Estimates from a network trained on simulations for possibly hypothetical materials:

[ML-HSE06] Ca4AgAuAs2 (C2/m): predicted Eg = 0.23 eV
[ML-HSE06] Cs5Na3Ta5Nb3O24 (P1): predicted Eg = 3.61 eV
[ML-HSE06] HfTi3Ga4Co4S20 (P-1): predicted Eg = 1.12 eV
[ML-HSE06] LaN3 (C2/c): predicted Eg = 0.00 eV
[ML-HSE06] FrCaCl3 (P6_3/mmc): predicted Eg = 6.48 eV
[ML-HSE06+D3] MoBSe2Ba (R3m): predicted Eg = 0.51 eV
[ML-HSE06] Tl3CoCl5 (I4/mcm): predicted Eg = 3.66 eV
[ML-HSE06] K6RaBr8 (Fm-3m): predicted Eg = 5.65 eV
[ML-HSE06] SrAl2Te2SeS (Pna2_1): predicted Eg = 3.26 eV
[ML-GW (G0W0 from r2SCAN)] Mg6VO8 (Fm-3m): predicted Eg = 2.34 eV
[ML-HSE06] RbEuZnSe3 (Cmcm): predicted Eg = 0.51 eV
[ML-G0W0 with spin-orbit coupling] Mg2Cd2Hg2Se3S3 (P3m1): predicted Eg = 1.28 eV